non-crystalline Zr0.11C0.89 (2.207 g/cc) by ML-r2SCAN+rVV10 (remark: a learned potential made the glass) -> formation energy E_f 0.36 eV atom⁻¹
tetragonal MnGaAl14 in I4/mmm by ML-DFT (r2SCAN) -> shear elastic modulus 42.0 GPa
orthorhombic ZnRh2B2 in Fddd by ML-DFT (r2SCAN) -> bulk modulus B 207 GPa
monoclinic Al2CS in Pm, (001) facet by ML-DFT (r2SCAN) -> surface energy 1.03 J m-2
orthorhombic CuYLuO4 in Imma by ML-DFT (r2SCAN) -> effective mass (holes) 1.96 m_0
YC2 on Si(001), with segregated Te by ML-r2SCAN with HSE06 band edges (remark: this method failed a lab check) -> n-type Schottky barrier 0.28 eV
In0.4375Ga0.5625Sb/AlAs0.625Sb0.375, strained to GaSb (001) by ML-HSE06 + spin-orbit coupling (remark: this method failed a lab check) -> conduction band offset ΔEc (positive if lower in In0.4375Ga0.5625Sb) 0.15 eV
hexagonal Na5Ru19P12 in P-62m, (20-21) facet by ML-DFT (r2SCAN) -> ΔE_COOH* (r2SCAN) -2.16 eV